Predictions of a model fitted to DFT for possibly hypothetical materials:

MAX-phase Zr2InN(0001)/hexagonal ScB2(10-11) | ML-r2SCAN+rVV10 (remark: this method failed a lab check) | work of separation 3.77 J/m²
Tl2TeO4 [P2_12_12_1] | ML-r2SCAN | electron effective mass 0.98 electron masses
(114)-oriented Al2GeTe surface [P-4m2], from the bulk band edges | ML-HSE06 | ionization energy 5.14 eV
Ca16La8Cu7Ru [Cm] | ML-r2SCAN | plasma frequency 1.35 eV
InP/Si0.40625Ge0.59375 on GaAs(001) | ML-HSE06 + SOC (remark: this method failed a lab check) | hole barrier from the first layer into the second -0.52 eV
bcc V, single hafnium impurity atom | ML-r2SCAN | heat of solution from its element 0.93 eV
MgTi2CoIr2Al2 [P-4m2] | ML-r2SCAN | formation energy -0.79 eV per atom
SiGe(001)–PdH interface | ML-r2SCAN with HSE06 band edges (remark: this method failed a lab check) | electron barrier 0.74 eV
AgZn2F5 [C2/m], (201) surface | ML-r2SCAN | surface energy 0.43 J/m²
Ag2CdIn2Sn [R3m] | ML-r2SCAN+rVV10, from the Fermi surface | mean plasma frequency 7.35 eV
Pm-3m TiRe(110) on Fm-3m Rb2PtCl6(100) | ML-r2SCAN+rVV10 with HSE06 band edges (remark: this method failed a lab check) | electron barrier 0.77 eV
In(101) deposited on lithium niobate-type LiTaO3(10−10) | ML-r2SCAN+rVV10 with HSE06 band edges | electron barrier 1.00 eV
CaLaRh5As2 [P4/mmm] | ML-r2SCAN | estimated band gap 0.00 eV
Cu2Mo4O9 [Imm2] | ML-r2SCAN+U+rVV10 | bulk modulus 148 GPa
AlSb(110)–NiSi2 interface | ML-r2SCAN | interface energy 0.86 J/m²
amorphous Ga20In80 | ML-r2SCAN+rVV10 (remark: a learned potential made the glass) | density 6.39 g/cm³